Surrogate-model predictions

{"formula": "monoclinic ZrO2", "case": "nearest-neighbour configuration of the Al_Zr substitutional defect and P at a site normally held by O", "xc": "ML-predicted HSE06", "remark": "shallow levels aren't counted", "ε(+7/+6) referenced to the valence band edge [eV]": 0.15}
{"formula": "BN", "sg": "F-43m", "case": "interstitial H beside Ni in place of one B atom", "xc": "ML-predicted HSE06", "remark": "shallow levels aren't counted", "E(-1/-2) − E_VBM [eV]": 4.4}
{"formula": "aluminum nitride", "case": "complex formed by vanadium in an interstitial position and a tin atom occupying an aluminum lattice site", "xc": "surrogate DFT-HSE06", "remark": "shallow levels aren't counted", "(1-/0) charge transition level above the VBM [eV]": 4.75}
{"formula": "3C-SiC", "case": "C on Si's site next to Cl on C's site", "xc": "estimated HSE06", "remark": "shallow levels aren't counted", "position of the +2/+1 level above the VBM [eV]": 1.52}
{"formula": "Hf0.5Zr0.5O2 in hafnia's polar orthorhombic form, with Hf and Zr in alternate (001) planes", "case": "complex of a Ge atom occupying a Hf site and Hf in place of one Zr atom", "xc": "surrogate HSE06", "remark": "shallow levels aren't counted", "energy of the +1/0 transition above the valence band top [eV]": 0.6}
{"formula": "polar orthorhombic HfO2", "case": "W_Hf-O_i complex", "xc": "estimated HSE06", "remark": "shallow levels aren't counted", "-3/-5 level, VBM-referenced [eV]": 5.3}
{"formula": "beta-Ga2O3", "sg": "C2/m", "case": "complex of substitutional Na on the Ga sublattice and an extra, interstitial Li atom", "xc": "surrogate HSE06", "remark": "shallow levels aren't counted", "transition level for 0/-1 relative to the VBM [eV]": 0.97}
{"formula": "zinc-blende SiGe", "sg": "F-43m", "case": "Al on Ge's site next to S on Ge's site, an ordered alloy", "xc": "surrogate HSE06", "remark": "shallow levels aren't counted", "(+1/0) level measured from the valence band maximum [eV]": 0.86}